These calculated values have been blurred a little, so none is exact

Crystal; Space group; System; Theory; Remark; Result
alpha-quartz SiO2; -; B on Si's site next to F on O's site; approximate HSE06; the host may rearrange around F_O(0); E_B (neutral) 6.46 eV
4H-SiC; -; P on C's site next to a vacancy of C; approximate HSE06; -; binding energy (positive if they attract) (P_C(+1) + v_C(+1) → P_C–v_C(+2)) 0.36 eV
wurtzite AlN; P63mc; hafnium on the aluminum site next to silicon replacing an aluminum atom; approximate HSE06; -; binding energy of the complex formed via Hf_Al(-1) + Si_Al(+1) → Hf_Al–Si_Al(0) 0.81 eV
monoclinic HfO2; -; interstitial O paired with interstitial O; approximate HSE06; O_i–O_i(-4) may not be converged; binding energy (positive if they attract) (Fermi level at the conduction band's bottom) -0.39 eV